Output of a DFT surrogate for real and hypothetical materials (not calculations).

Task: estimate the ML-RPBE result for the (51-1) facet of HfSc2LiN2 (C2/m).
Answer: adsorption energy of O by RPBE -3.28 eV

Q: What does an ML model of the study of adsorption in HSE06+D4 (starting from r2SCAN's structures) give for the (131) facet of ScZr5N4 (C2/m)?
A: The adsorption energy of H by HSE06+D4 is -1.17 eV.